Estimates, from a fitted model

Columns: ML-estimated fundamental gap [eV]; ML-estimated bulk modulus [GPa]; ML-estimated thermal conductivity κ [W/(m K)]; ML-estimated Debye temperature [K]; ML-estimated hardness [GPa]
Rb₂Cd(GeO₃)₂ 4.07, 58, 1.9, 309, 4.25
CsB₃P₂S₁₀ 3.46, 16.0, 1.7, 228, 2.22
K6Ta2.6As1.4S22 2.12, 17.7, 0.9, 208, 1.21
Cs0.99Rb0.01TiPO5 3.31, 80, 2.0, 448, 5.9
InSiS3 2.43, 36.0, 1.6, 248, 2.56
AgCdAsS₂.₇₆Se₀.₂₄ 2.04, 37.3, 0.42, 198, 1.41
LiMgAsO₄ 5.76, 86, 4.1, 567, 5.8
Co(CN)₂ 3.38, 45.8, 7.1, 330, 3.69
MnC1.94Zr0.06S2N2 4.05, 21.5, 3.5, 251, 1.95
NaBeP (F-43m) 2.14, 49.7, 14, 527, 5.3
Tl₂TeBr₅.₈I₀.₂ 2.02, 18.1, 0.37, 117, 0.59
Ba2CdSb2 0.75, 33.9, 0.8, 181, 2.02
Ba3AlO4Cl0.92Br0.08 5.21, 71, 1.4, 297, 4.32
CdAsSe₃ 1.77, 34.7, 0.9, 182, 1.25
Li₂Si₃Cd₃O₁₀ 4.79, 98, 3.2, 450, 6.0
Mg(YS₂)₂ 3.31, 70, 3.4, 311, 3.24